Crystal; Space group; Functional; CBM effective mass [mₑ]
NaYO2; R-3m; ML-r2SCAN; 0.66
Ag6F4O3SeW; P21/c, monoclinic; ML-r2SCAN; 0.74
C4H5N3BrCl; P-1; ML-r²SCAN+rVV10; 4.5
BeCdS2; Pca21, orthorhombic; ML-r²SCAN+rVV10; 0.28
RbLi2AsSe4; I-42m; ML-r²SCAN+rVV10; 0.55
ClO2Sb; Pnma, orthorhombic; ML-r²SCAN+rVV10; 0.43
BeMgNiS3; Cmcm, orthorhombic; ML-r2SCAN; 1.48
Fr2LiH3; Cmcm; ML-r²SCAN+rVV10; 0.53
Li2YPuF8; I-4; ML-r2SCAN; 42
C9H10BrNO4Cr; P-1, triclinic; ML-r²SCAN+rVV10; 12.1
CsNdSe2; P63/mmc; ML-r²SCAN+rVV10; 0.51
C28H40O2; P-1, triclinic; ML-r²SCAN+rVV10; 6.7
Ca2Se6Tl3U; C2/m, monoclinic; ML-r²SCAN+rVV10; 6.3
BaNb2O11P2; C2, monoclinic; ML-r2SCAN; 2.24
AlB2S6SnTl; P4mm, tetragonal; ML-r2SCAN; 0.79
K2RbSb3O6; P31m; ML-r²SCAN+rVV10; 0.78
IrSeSi; P21/c, monoclinic; ML-r2SCAN; 0.80
Br5CeClCs2; I4mm, tetragonal; ML-r²SCAN+rVV10; 42
KAgUSe3; Cmcm; ML-r²SCAN+rVV10; 4.2
BaK2O3Si2Te3; P21/c, monoclinic; ML-r2SCAN; 0.67
Br2ClLa; P21/m, monoclinic; ML-r²SCAN+rVV10; 31
ErSF; R3m; ML-r²SCAN+rVV10; 0.70
Ba4CaCl10; R-3m, rhombohedral; ML-r²SCAN+rVV10; 1.09
Fe2NiS3; P23; ML-r²SCAN+rVV10; 4.2